Machine-learning estimates, not calculations

crystal & symmetry & case & functional & remark & result \\
\hline
HfO$_2$ & #29 & $\mathrm{Cr_{i}}$-$\mathrm{Cd_{Hf}}$ & ML-predicted HSE06 & shallow levels aren't counted & transition level ε(-1/-2) measured from the VBM 4.32 eV \\
wurtzite AlN & #186 & $\mathrm{H_{i}}$-$\mathrm{Fe_{Al}}$ & ML-HSE06 & - & complex binding energy for $\mathrm{Fe_{Al}}$[-1] + $\mathrm{H_{i}}$[-1] -> ($\mathrm{Fe_{Al}}$–$\mathrm{H_{i}}$)[-2] (positive means attraction) -0.21 eV \\
HfZrO4 & Pc & Y on Hf's site next to interstitial Cr, an ordered alloy & ML-predicted HSE06 & shallow levels aren't counted & transition level ε(-2/-3) measured from the VBM 5.34 eV \\
ZrN & #225 & diffusion of zirconium-site germanium via zirconium vacancies, rock-salt & ML-predicted r2SCAN & - & migration barrier 3.1 eV \\
InGaZnO4 & P2/m & F on O's site next to W on Zn's site, an ordered alloy & ML-HSE06 & - & complex binding energy for $\mathrm{F_{O}}$[+1] + $\mathrm{W_{Zn}}$[+1] + e⁻ -> ($\mathrm{F_{O}}$–$\mathrm{W_{Zn}}$)[+1] (positive means attraction) -0.13 eV \\
hafnon (HfSiO$_4$) & - & $\mathrm{Ti_{Hf}}$-$\mathrm{Be_{Hf}}$ & estimated HSE06 & - & complex binding energy for $\mathrm{Be_{Hf}}$[-1] + $\mathrm{Ti_{Hf}}$[0] -> ($\mathrm{Be_{Hf}}$–$\mathrm{Ti_{Hf}}$)[-1] (positive means attraction) 0.28 eV \\
hexagonal La$_2$O$_3$ & #164 & $\mathrm{Ta_{La}}$-$\mathrm{P_{La}}$ & ML-estimated HSE06 & shallow levels aren't counted & transition level ε(-2/-3) measured from the VBM 4.8 eV \\
zinc-blende Si$_{0.5}$Ge$_{0.5}$ & #216 & $\mathrm{O_{i}}$-$\mathrm{Pt_{Ge}}$, ordered alloy phase & ML-predicted HSE06 & shallow levels aren't counted & transition level ε(-1/-2) measured from the VBM 1.07 eV \\
GaSb & #216 & $\mathrm{Sn_{i}}$ diffusion, zinc-blende, q = 0 & estimated r2SCAN & - & migration barrier 0.73 eV \\
wurtzite ZnO & P63mc & Cl on O's site next to Sr on Zn's site & surrogate HSE06 & - & complex binding energy for $\mathrm{Cl_{O}}$[+1] + $\mathrm{Sr_{Zn}}$[0] -> ($\mathrm{Cl_{O}}$–$\mathrm{Sr_{Zn}}$)[+1] (positive means attraction) -0.06 eV \\
GaP & #216 & diffusion of gallium-site boron via gallium vacancies, zinc-blende, q = -3 & ML-r2SCAN & - & migration barrier 2.35 eV \\
MgO & #225 & pair made of vanadium in an interstitial position and a titanium-on-magnesium substitution & ML-HSE06 & shallow levels aren't counted & transition level ε(0/-1) measured from the VBM 6.29 eV \\
monoclinic ZrO$_2$ & #14 & $\mathrm{Nb_{Zr}}$-$\mathrm{In_{Zr}}$ & estimated HSE06 & - & complex binding energy for Fermi level at the host's own trapped hole's level (positive means attraction) -0.11 eV \\
bixbyite In$_2$O$_3$ & - & $\mathrm{C_{i}}$-$\mathrm{Ag_{In}}$ & ML-predicted HSE06 & - & complex binding energy for Fermi level at the host's own trapped hole's level (positive means attraction) 1.53 eV \\
diamond cubic Si & - & pair made of vanadium in an interstitial position and fluorine in an interstitial position & surrogate HSE06 & - & complex binding energy for $\mathrm{F_{i}}$[+1] + $\mathrm{vanadium_{i}}$[0] -> ($\mathrm{F_{i}}$–$\mathrm{vanadium_{i}}$)[+1] (positive means attraction) 1.35 eV \\
SnO & #129 & $\mathrm{Pd_{i}}$ diffusion, tetragonal, q = 0 & ML-estimated r2SCAN & - & migration barrier 0.7 eV \\
wurtzite GaN & - & $\mathrm{Li_{Ga}}$-$\mathrm{La_{Ga}}$ & surrogate HSE06 & - & complex binding energy for $\mathrm{La_{Ga}}$[0] + $\mathrm{Li_{Ga}}$[0] -> ($\mathrm{La_{Ga}}$–$\mathrm{Li_{Ga}}$)[0] (positive means attraction) 0.93 eV \\
rhombohedral perovskite LaAlO$_3$ & - & $\mathrm{Na_{Al}}$-$\mathrm{As_{Al}}$ & surrogate HSE06 & - & complex binding energy for $\mathrm{As_{Al}}$[0] + $\mathrm{Na_{Al}}$[-2] -> ($\mathrm{As_{Al}}$–$\mathrm{Na_{Al}}$)[-2] (positive means attraction) 0.18 eV \\
ZrSiO$_4$ & #141 & $\mathrm{Ti_{Si}}$-$\mathrm{Ag_{Si}}$ & ML-estimated HSE06 & shallow levels aren't counted & transition level ε(-2/-3) measured down from the CBM 3.67 eV \\
C & #227 & $\mathrm{H_{i}}$-$\mathrm{Ba_{C}}$ & estimated HSE06 & shallow levels aren't counted & transition level ε(+2/+1) measured from the VBM 0.22 eV \\
rutile (TiO$_2$) & - & $\mathrm{Cu_{Ti}}$-$\mathrm{C_{O}}$ & ML-HSE06 & - & complex binding energy for neutral pair from neutral constituents (positive means attraction) 5.85 eV \\
β-Ga$_2$O$_3$ & #12 & $\mathrm{F_{i}}$-$\mathrm{v_{O}}$ & ML-predicted HSE06 & - & complex binding energy for $\mathrm{v_{O}}$[+2] + $\mathrm{F_{i}}$[-1] -> ($\mathrm{v_{O}}$–$\mathrm{F_{i}}$)[+1] (positive means attraction) 2.14 eV \\
α-Al$_2$O$_3$ & - & $\mathrm{Sn_{Al}}$-$\mathrm{Cl_{O}}$ & ML-HSE06 & shallow levels aren't counted & transition level ε(+2/0) measured down from the CBM 2.99 eV \\
Pt & #225 & diffusion of platinum-site indium via platinum vacancies, fcc & ML-estimated r2SCAN & - & migration barrier 1.68 eV \\